Surrogate-model predictions

- I4/m Hf5Te4(110) on Pm-3m PdCu3(100): ML-estimated r2SCAN+rVV10 work of separation 2.15 J/m²
- cubic potassium zinc fluoride (100) covered by orthorhombic ruthenium diantimonide (010): ML-estimated r2SCAN+rVV10 work of separation 0.46 J/m²
- hexagonal Hf5Si3(10-11) covered by cubic gold(110): ML-estimated r2SCAN+rVV10 work of separation 3.84 J/m²
- hexagonal Ti2GaN(0001) covered by tetragonal tungsten disilicide (110): ML-estimated r2SCAN+rVV10 work of separation 5.17 J/m²
- tetragonal Cu2CdSiTe4(110) covered by orthorhombic Mg2PN3(100): ML-estimated r2SCAN+rVV10 work of separation 0.66 J/m²
- TiSi-terminated pentatitanium trisilicide (10−11) (Mn5Si3 type)–titanium aluminide (101) interface: ML-estimated r2SCAN+rVV10 (remark: this method has passed no lab check, and failed one on pairs that react) work of separation 3.19 J/m²
- tetragonal Zr2Ni(110) covered by hexagonal hafnium(10-10): ML-estimated r2SCAN+rVV10 work of separation 3.56 J/m²
- orthorhombic antimony trisulfide (100) covered by rhombohedral KLaO2(10-14): ML-estimated r2SCAN+rVV10 work of separation 0.4 J/m²
- cubic silicon(110) covered by cubic TaIr3(110): ML-estimated r2SCAN+rVV10 (remark: this method failed a lab check: work of separation) work of separation 5.06 J/m²
- cubic silicon(111) covered by monoclinic praseodymium niobate (22-1): ML-estimated r2SCAN+rVV10 work of separation 1.73 J/m²
- hexagonal cadmium sulfide (10-10) covered by cubic TiRu(100): ML-estimated r2SCAN+rVV10 (remark: this method failed a lab check: work of separation) work of separation 1.96 J/m²
- orthorhombic copper germanide (001) covered by tetragonal PdHg(110): ML-estimated r2SCAN+rVV10 work of separation 1.99 J/m²
- Pnma ZrGe(001) on R-3m NaYS2(0001): ML-estimated r2SCAN+rVV10 (remark: this method failed a lab check: work of separation) work of separation 0.95 J/m²
- cubic gadolinium antimonide (100) covered by hexagonal SrPd5(10-10): ML-estimated r2SCAN+rVV10 work of separation 2.98 J/m²
- Pm-3m HfRu(111) on P6/mmm ScB2(0001): ML-estimated r2SCAN+rVV10 work of separation 5.43 J/m²
- cubic cadmium telluride (110) covered by trigonal hafnium diselenide (0001): ML-estimated r2SCAN+rVV10 work of separation 0.2 J/m²
- alumina(11−20) (corundum structure)–Pt3Sn(111) interface: ML-estimated r2SCAN+rVV10 (remark: this method failed a lab check: a work of adhesion's change between two substrates) work of separation 0.91 J/m²
- Cmcm YGe(010) on Pm-3m TmAu(111): ML-estimated r2SCAN+rVV10 work of separation 2.2 J/m²
- cubic ErAuSn(110) covered by tetragonal copper indium sulfide (110): ML-estimated r2SCAN+rVV10 work of separation 1.54 J/m²
- tetragonal Hf5Te4(100) covered by hexagonal Pt2B(0001): ML-estimated r2SCAN+rVV10 work of separation 1.93 J/m²
- P-3m1 ZrTe2(0001) on Pmn21 AgCd2GaS4(100): ML-estimated r2SCAN+rVV10 (remark: this method failed a lab check: work of separation) work of separation 0.25 J/m²
- tetragonal zinc fluoride (110) covered by monoclinic zirconium molybdate (11-1): ML-estimated r2SCAN+rVV10 work of separation 0.83 J/m²
- cubic zinc rhodium oxide (111) covered by cubic LaMg2(111): ML-estimated r2SCAN+rVV10 (remark: this method failed a lab check: work of separation) work of separation 3.91 J/m²
- germanium dioxide (0001) (quartz structure)–iridium(001) interface: ML-estimated r2SCAN+rVV10 (remark: this method failed a lab check: a work of adhesion's change between two substrates) work of separation 0.52 J/m²
- cubic germanium(111) covered by monoclinic Ni3Sn4(100): ML-estimated r2SCAN+rVV10 (remark: this method failed a lab check: work of separation) work of separation 2.22 J/m²
- tetragonal Ba2HfS4(001) covered by cubic cadmium oxide (100): ML-estimated r2SCAN+rVV10 work of separation 0.66 J/m²
- molybdenum disilicide (101) (molybdenum disilicide type)–CuPd(110) interface: ML-estimated r2SCAN+rVV10 (remark: this method has passed no lab check, and failed one on pairs that react) work of separation 3.94 J/m²
- hexagonal vanadium diboride (10-12) covered by hexagonal titanium silicon carbide (10-12): ML-estimated r2SCAN+rVV10 work of separation 4.29 J/m²
- cubic copper(I) iodide (110) covered by tetragonal V8N(110): ML-estimated r2SCAN+rVV10 (remark: this method failed a lab check: work of separation) work of separation 2.1 J/m²
- monoclinic TlAsS2(001) covered by tetragonal Ba2ZnN2(001): ML-estimated r2SCAN+rVV10 work of separation 0.7 J/m²
- hexagonal gallium nitride (11-20) covered by cubic calcium oxide (100): ML-estimated r2SCAN+rVV10 work of separation 0.83 J/m²
- cubic scandium monosulfide (100) covered by cubic bismuth ruthenate (111): ML-estimated r2SCAN+rVV10 work of separation 3.17 J/m²